Output of a DFT surrogate

Crystal  Symmetry  Case  Method  Remark  Result
Ag₂GaO₃  P2₁2₁2₁  Ge replacing Ga  ML-HSE  further charges may be stable  (0/+1) donor level above the valence band 1.01 eV
β-Al₂O₃/β-(InₓGa₁₋ₓ)₂O₃ (x = 0.125) interface, pseudomorphic on β-Ga₂O₃(−201)  -  -  an ML model of a dielectric-dependent hybrid with spin–orbit coupling  this method failed a lab check  valence band step from β-In₀.₂₅Ga₁.₇₅O₃ to β-Al₂O₃ -0.53 eV